# Neural-network predictions for known or invented materials (not calculations)

Compound & Space group & Theory & Remark & Minimum lattice thermal conductivity [W/(m K)] \\
\hline
Be$_2$Ni$_3$O$_8$ & C2/m & ML-r2SCAN+U & - & 2.20 \\
Sr6Sc7O16 & I-43d & ML-r2SCAN meta-GGA & probably metallic, and in good metals electrons carry most of the heat & 1.26 \\
Fe$_2$LaP$_2$Y & P$\bar{3}$m1 & ML-r2SCAN meta-GGA & probably metallic, and in good metals electrons carry most of the heat & 0.92 \\
Ca$_6$NOV$_2$ & Fm$\bar{3}$m & ML-r2SCAN meta-GGA & probably metallic, and in good metals electrons carry most of the heat & 0.92 \\
Y3Pt2TeIn3 & P-62m & ML-r2SCAN meta-GGA & probably metallic, and in good metals electrons carry most of the heat & 0.553 \\
Mn2Au5Zn & Im-3m & ML-r2SCAN meta-GGA & probably metallic, and in good metals electrons carry most of the heat & 0.520 \\
Au$_2$InTe$_3$ & Cc & ML-r2SCAN+rVV10 & probably metallic, and in good metals electrons carry most of the heat & 0.303 \\
BaO$_6$RuW & P$\bar{3}$1c & ML-r2SCAN+U & - & 0.85 \\
Co2FeNbO6 & R3 & ML-r2SCAN+U & - & 1.63 \\
Mg$_2$N$_3$Ta & Cmc2$_1$ & ML-r2SCAN meta-GGA & - & 1.22 \\
La2Te3 & Immm & ML-r2SCAN+rVV10 & - & 0.300 \\
Au2WNi & P4/mmm & ML-r2SCAN meta-GGA & probably metallic, and in good metals electrons carry most of the heat & 0.661 \\
Ag$_2$LaS$_6$Sr$_2$Y & C2/m & ML-r2SCAN+rVV10 & - & 0.623 \\
Al$_4$Co$_2$In & R$\bar{3}$m & ML-r2SCAN meta-GGA & probably metallic, and in good metals electrons carry most of the heat & 1.10 \\
MgSbReO6 & P-31c & ML-r2SCAN meta-GGA & probably metallic, and in good metals electrons carry most of the heat & 1.45 \\
SrLa2WO7 & P21/c & ML-r2SCAN meta-GGA & - & 1.01 \\